Values estimated by a neural network for real and hypothetical materials (not simulated directly):

Q: What does ML-r²SCAN+rVV10 with HSE06 band edges give for hexagonal GaS(0001)/trigonal MgBr2(0001)?
A: The conduction offset (film less substrate) is -1.36 eV.

Task: estimate the ML-r²SCAN+rVV10 with HSE06 band edges result for P-3m1 MgI2(0001) on P-1 HfZrO4(001) [baddeleyite (001)].
Answer: conduction offset (film less substrate) 0.06 eV

Q: What does ML-r²SCAN+rVV10 with HSE06 band edges give for Fd-3m Lu2Sn2O7(110) on Fm-3m CaTe(100)?
A: The conduction offset (film less substrate) is -0.41 eV.

Task: estimate the ML-r²SCAN+rVV10 with HSE06 band edges result for F-43m AlAs(110) on F-43m ZnS(110).
Answer: conduction offset (film less substrate) -0.29 eV

Q: What does ML-r²SCAN+rVV10 with HSE06 band edges give for cubic CuCl(110)/tetragonal SrMoO4(001)?
A: The conduction offset (film less substrate) is 0.26 eV.

Task: estimate the ML-r²SCAN+rVV10 with HSE06 band edges result for rhombohedral Ca2AsI(10-14)/rhombohedral CuCrO2(1-102).
Answer: conduction offset (film less substrate) -0.02 eV

Q: What does ML-r²SCAN+rVV10 with HSE06 band edges give for trigonal Si3N4(10-10)/cubic ZnTe(100)?
A: The conduction offset (film less substrate) is 2.68 eV.

Task: estimate the ML-r²SCAN+rVV10 with HSE06 band edges result for F-43m AlP(110) on R-3m RbLaSe2(0001).
Answer: conduction offset (film less substrate) -2.48 eV

Task: estimate the ML-r²SCAN+rVV10 with HSE06 band edges result for Fm-3m Rb2PtCl6(110) on R-3 Te4O9(0001).
Answer: conduction offset (film less substrate) -1.05 eV

Q: What does ML-r²SCAN+rVV10 with HSE06 band edges give for tetragonal KAlF4(001)/cubic YN(100), fit 2?
A: The conduction offset (film less substrate) is 3.22 eV.

Task: estimate the ML-r²SCAN+rVV10 with HSE06 band edges result for cubic OsSi(110)/hexagonal MoTe2(0001), fit 2.
Answer: conduction offset (film less substrate) 0.17 eV

Q: What does ML-r²SCAN+rVV10 with HSE06 band edges give for P21/c GeS2(001) on F-43m BP(111)B, fit 2?
A: The conduction offset (film less substrate) is 0.15 eV.

Q: What does ML-r²SCAN+rVV10 with HSE06 band edges give for rhombohedral Ba3P2O8(0001)/tetragonal Ba2OTe(001)?
A: The conduction offset (film less substrate) is 2.50 eV.

Q: What does ML-r²SCAN+rVV10 with HSE06 band edges give for trigonal TiS2(0001)/BeZnTe2(100) [P-4m2] [zincblende (110)]?
A: The conduction offset (film less substrate) is -1.96 eV.

Task: estimate the ML-r²SCAN+rVV10 with HSE06 band edges result for cubic Sc2O3(100)/monoclinic LuNbO4(010).
Answer: conduction offset (film less substrate) 1.30 eV

Q: What does ML-r²SCAN+rVV10 with HSE06 band edges give for Pnma SrCaGe(100) on P-3m1 SrZn2P2(0001), fit 2?
A: The conduction offset (film less substrate) is -0.07 eV.